# Values estimated by a neural network

Compound & Symmetry & System & Functional & Remark & Result \\
\hline
MnNi₂Zn & I4/mmm & - & ML-r²SCAN & - & maximum local spin magnetic moment μ_spin within a sphere 3.67 μ_B \\
YBiO₃ & R3c & Ge at the Bi position, under the most favorable growth conditions for the defect & ML-r²SCAN with HSE06 band edges & further charges may be stable & E_f(q = -1, EF = E_VBM) 4.61 eV \\
Cs₂Ga₂CoSe₅ & I4/mmm & - & ML-HSE & - & sub-bandgap reflectance 0.143 \\
Ta₃Ni₂Sb₃Pd₂Se₂ & R-3m & - & ML-r²SCAN & - & formation energy E_f calculated with spin–orbit coupling (SOC) -0.39 eV per atom \\
film of Ni(001) on TaB(111) & - & - & ML-r²SCAN+rVV10 & this method failed a lab check & wetting angle θ 44 ° \\
La12Fe3Ag6SnPt & Im-3 & - & ML-r²SCAN & - & solar absorptance αs (opaque) 41.1 % \\
ScPd₄Al₃ & R-3m & - & ML-r²SCAN & - & ε2 at 0.5 eV excluding the intraband (Drude) term 56 \\
CrNbO₄ & Pmna & - & ML-r²SCAN+U and HSE06 & - & elastic modulus c33 369 GPa \\
In₂Te₂S & I4₁md & - & ML-r²SCAN+rVV10 & - & predicted direct gap Eg^dir 1.61 eV \\
CuZn₂MnTe₄ & I-42m & - & ML-r²SCAN & - & transport spin polarization 98 % \\
Sr2Ir4ScAs3 & P-4m2 & - & ML-r²SCAN & - & average elastic wave velocity vm 2.64 km/s \\
Ti₇Mn₇NbNiGe₈ & P-62m & - & ML-r²SCAN & - & elastic modulus c12 71 GPa \\